bilayer CrHF / ML-r2SCAN+rVV10 (remark: this method failed a lab check) / interlayer separation energy: 0.400 J m-2
Ga3CoSi3Sb6Ir4 (P-1) / ML-r²SCAN / hole effective mass: 0.38 m₀